Tl6SnBr8 (R-3) | ML-r2SCAN+rVV10 | DOS effective mass m$_d$* of the conduction band 2.02 m_0
Pd2Pt4Ag (Pmm2) | ML-r²SCAN | reflectance at a wavelength of 450 nm 66.4 %
Sr$_2$GeBi$_4$ (I4/mmm, no. 139) | ML-r2SCAN+rVV10 | interband ε$_2$ at 1.5 eV 16.2
Ag$_3$RuO$_4$ (P4$_1$22, no. 91) | ML-r2SCAN shifted to the HSE06 gap | n$_c$(589 nm) 3.88